Crystal	Functional	Remark	ε(0)
amorphous Ta63Si26Co11 oxynitride with 50% N	ML-r2SCAN meta-GGA	a learned potential made the glass	18.7
a-SiO₂–Y₂O₃–Al₂O₃ (85.7 mol% SiO₂, 7.4 mol% Y₂O₃, 6.9 mol% Al₂O₃)	ML-r2SCAN meta-GGA	a learned potential made the glass	5.55
amorphous Al₀.₄La₀.₃₈Si₀.₂₂O₁.₆₁	ML-r2SCAN meta-GGA	a learned potential made the glass	13.4
amorphous Mg₀.₆Si₀.₂₉Ta₀.₁₁O₁.₄₅₅	ML-r2SCAN meta-GGA	a learned potential made the glass	9.4
amorphous Hf₀.₅₇Al₀.₂₇La₀.₁₆O₁.₇₈₅	ML-r2SCAN meta-GGA	a learned potential made the glass	17.6
amorphous Si82Y18 oxynitride with 42% N	ML-r2SCAN meta-GGA	a learned potential made the glass	8.5
amorphous W₀.₄₃Nb₀.₃₆Ta₀.₁₉Pb₀.₀₂O₂.₆₈₅	ML-r2SCAN meta-GGA	a learned potential made the glass	15.3
amorphous Si₀.₄₄Al₀.₃₄Ca₀.₂₂O₁.₆₁	ML-r2SCAN meta-GGA	a learned potential made the glass	7.03
amorphous AlSiBYOxNy (Al:Si:B:Y = 37:32:22:9, O:N = 50:50)	ML-r2SCAN meta-GGA	a learned potential made the glass	8.7
amorphous Sr₀.₄₆Mg₀.₄₃B₀.₁₁O₁.₀₅₅	ML-r2SCAN meta-GGA	a learned potential made the glass	11.7
amorphous Ge₀.₂₁As₀.₄₉Se₀.₃	ML-r2SCAN meta-GGA	a learned potential made the glass	13.3
amorphous Ti₀.₄₆Hf₀.₃₆Ta₀.₁₈O₂.₀₉	ML-r2SCAN meta-GGA	a learned potential made the glass	22.9
amorphous Hf₀.₂₉Si₀.₂₆Te₀.₄₅	ML-r2SCAN meta-GGA	a learned potential made the glass	17.7
amorphous Ta56Al30Zr14 oxide	ML-r2SCAN meta-GGA	a learned potential made the glass	15.3
amorphous Mg28Si36Te36	ML-r2SCAN meta-GGA	a learned potential made the glass	13.8
amorphous Ti₀.₆₃Al₀.₁₉Ge₀.₁₈O₁.₉₀₅	ML-r2SCAN meta-GGA	a learned potential made the glass	18.7
amorphous Al₀.₈₅Ge₀.₀₈Zr₀.₀₇O₁.₅₇₅	ML-r2SCAN meta-GGA	a learned potential made the glass	9.6
amorphous In₀.₃₄Sn₀.₁₅Sb₀.₂₂Te₀.₂₉	ML-r2SCAN meta-GGA	a learned potential made the glass	35.9
amorphous Al52Si30Mn10Hf8 oxide	ML-r2SCAN meta-GGA	a learned potential made the glass	7.7
amorphous Cu89B11 oxide	ML-r2SCAN meta-GGA	a learned potential made the glass	12.5
amorphous Ge₀.₅₇Ga₀.₂₄Zn₀.₁₉O₁.₆₉	ML-r2SCAN meta-GGA	a learned potential made the glass	9.2
amorphous Sn37In23W22Si18 oxide	ML-r2SCAN meta-GGA	a learned potential made the glass	11.8
amorphous B-H-Si-C (22 at.% H, 8 at.% Si and 7 at.% C, balance B, density 2.343 g/cm³)	ML-r2SCAN meta-GGA	a learned potential made the glass	14.6
amorphous Si₀.₄₂La₀.₃₅B₀.₂₃O₁.₇₁	ML-r2SCAN meta-GGA	a learned potential made the glass	10.7
amorphous Ta₀.₅₆Te₀.₂₈Zn₀.₁₆O₂.₁₂	ML-r2SCAN meta-GGA	a learned potential made the glass	19.0
amorphous La₀.₇Nb₀.₃O₁.₈	ML-r2SCAN meta-GGA	a learned potential made the glass	24.4
amorphous Si69C12N9B10 at 2.233 g/cm³	ML-r2SCAN meta-GGA	a learned potential made the glass	17.1
amorphous SiYAlOxNy (Si:Y:Al = 70:24:6, O:N = 84:16)	ML-r2SCAN meta-GGA	a learned potential made the glass	8.1
amorphous Sn36Zn35Mg29 oxide	ML-r2SCAN meta-GGA	a learned potential made the glass	13.4
amorphous Al62Ba38 oxynitride with 31% N	ML-r2SCAN meta-GGA	a learned potential made the glass	12.8
amorphous As29P9Te3Se59	ML-r2SCAN meta-GGA	a learned potential made the glass	11.8
amorphous Lu₀.₆₇H₀.₃₃ (density 2.170 g/cm³)	ML-r2SCAN meta-GGA	a learned potential made the glass	14.7